Approximate values from a learned model for materials that may not exist.

When Po₀.₉Ca₀.₁O₁.₉/4H-SiC is calculated with ML-r2SCAN with hybrid band edges (remark: a learned potential made the glass; this method failed a lab check), the conduction band offset of Po₀.₉Ca₀.₁O₁.₉ with respect to 4H-SiC is -0.35 eV.

When Rh4Ge5 (P-4c2) is calculated with ML-r2SCAN+rVV10, the rigidity modulus is 80 GPa.